These calculated values have been blurred a little, so none is exact

approximate DFT-HSE06 gives B replacing C paired with P replacing C (BC–PC) in 4H-silicon carbide an E$_{bind}$ (energy released on pairing) for neutral pair from neutral constituents of 2.51 eV.

approximate DFT-HSE06 gives La replacing Hf paired with Ta replacing Hf (LaHf–TaHf) in hafnium oxide (space group Pca2$_{1}$) (remark: some electrons of La_Hf–Ta_Hf(-6) may be the host's own; La_Hf–Ta_Hf(-6) may not be converged; some electrons of Ta_Hf(-5) may be the host's own; Ta_Hf(-5) may not be converged) an E$_{bind}$ (energy released on pairing) for La$_\text{Hf}$[-1] + Ta$_\text{Hf}$[-5] -> (La$_\text{Hf}$–Ta$_\text{Hf}$)[-6] of -0.01 eV.

approximate DFT-HSE06 gives Mg on Hf's site next to a vacancy of O in HfZrO4 (space group Pc) (an ordered alloy) (remark: the host may rearrange around Mg_Hf–v_O(+2); a lower state of Mg_Hf–v_O(+2) may be missing; the host may rearrange around Mg_Hf(0)) an E$_{bind}$ (energy released on pairing) for Mg$_\text{Hf}$[0] + V$_\text{O}$[+2] -> (Mg$_\text{Hf}$–V$_\text{O}$)[+2] of 1.83 eV.